Estimated by a model fitted to DFT

- polar orthorhombic HfO2, Li_Hf-W_Hf complex: ML-predicted HSE06 (remark: shallow levels aren't counted) E_C − ε(-1/-2) 2.42 eV